{"formula": "P-3m1 Ta2C(0001) on F-43m SiGe(110)", "xc": "ML-r2SCAN+rVV10 with HSE06 band edges", "remark": "this method failed a lab check", "n-type SBH [eV]": 0.61}
{"formula": "Fm-3m Ir(111) on Pnma YF3(010)", "xc": "ML-r2SCAN+rVV10 with HSE06 band edges", "remark": "this method failed a lab check", "n-type SBH [eV]": 4.33}
{"formula": "orthorhombic InGaN2 (010) [wurtzite (10-10)] covered by hexagonal PtSb (10-10)", "xc": "ML-r2SCAN+rVV10 with HSE06 band edges", "remark": "this method failed a lab check", "n-type SBH [eV]": 0.12}
{"formula": "hexagonal Zr2N2S (10-10) covered by trigonal TiSe2 (0001)", "xc": "ML-r2SCAN+rVV10 with HSE06 band edges", "remark": "this method failed a lab check", "n-type SBH [eV]": 1.01}
{"formula": "orthorhombic Sc2S3 (001) covered by rhombohedral As (0001)", "xc": "ML-r2SCAN+rVV10 with HSE06 band edges", "remark": "this method failed a lab check", "n-type SBH [eV]": 0.59}
{"formula": "cubic ThO2 (111) covered by monoclinic TaTe2 (20-1), lattice match 2", "xc": "ML-r2SCAN+rVV10 with HSE06 band edges", "remark": "this method failed a lab check", "n-type SBH [eV]": 4.09}
{"formula": "tetragonal ZrGeO4 (001) covered by cubic Cr (110)", "xc": "ML-r2SCAN+rVV10 with HSE06 band edges", "remark": "this method failed a lab check", "n-type SBH [eV]": 1.26}
{"formula": "tetragonal ThOS (001) covered by orthorhombic CuTe (001)", "xc": "ML-r2SCAN+rVV10 with HSE06 band edges", "remark": "this method failed a lab check", "n-type SBH [eV]": 0.21}
{"formula": "tetragonal BaHI (001) covered by monoclinic Ni3Sn4 (001)", "xc": "ML-r2SCAN+rVV10 with HSE06 band edges", "remark": "this method failed a lab check", "n-type SBH [eV]": 1.47}
{"formula": "P-6m2 MoC(10-11) on Fm-3m MgO(100)", "xc": "ML-r2SCAN+rVV10 with HSE06 band edges", "remark": "this method failed a lab check", "n-type SBH [eV]": 2.78}
{"formula": "tetragonal BaAu2O4 (101) covered by tetragonal Mn2Au (103)", "xc": "ML-r2SCAN+rVV10 with HSE06 band edges", "remark": "this method failed a lab check", "n-type SBH [eV]": 1.10}
{"formula": "rhombohedral ZnPtF6 (11-20) covered by cubic NbN (100)", "xc": "ML-r2SCAN+rVV10 with HSE06 band edges", "remark": "this method failed a lab check", "n-type SBH [eV]": 0.90}